At the ML-r²SCAN level, rhombohedral FeN2Se2 (space group R-3m) shows a resistivity at 300 K of 68 μΩ cm.

At the ML-r²SCAN+rVV10 with HSE06 band edges level, nitrogen substituting for phosphorus in cubic indium phosphide (space group F-43m) (in the growth environment that most promotes this defect) (remark: further charges may be stable) shows a formation energy with Fermi level in mid gap of 1.57 eV.

According to ML-r²SCAN, amorphous aluminum silicon lanthanum oxide (Al0.67Si0.25La0.08O1.625) (remark: a learned potential made the glass) has a formation energy of -3.13 eV/atom.

At the ML-r²SCAN+rVV10 with HSE06 band edges level, the monoclinic barium dititanate (10-1)/cubic copper tantalum telluride (110) interface shows a valence offset (film less substrate) of -2.60 eV.